{"compound": "Ni(Ge) alloy at 600 K", "method": "ML-DFT-r2SCAN", "Gibbs free energy of grain boundary segregation [eV]": -0.37}
{"compound": "Ir2 Mg6 O9(2-1-11)", "space_group": "P-31m, trigonal", "system": "from the bulk band edges", "method": "ML-DFT-HSE06", "E_vac − E_VBM [eV]": 4.76}